Machine-learning estimates, not calculations

{"compound": "m-HfO2", "system": "Na_Hf-S_O pair", "method": "ML-estimated HSE06", "remark": "shallow levels aren't counted", "transition level above valence band (-1/-3) [eV]": 2.96}